compound	theory	remark	static dielectric constant
amorphous N59B24Hf17 oxide	ML-r2SCAN	a learned potential made the glass	7.6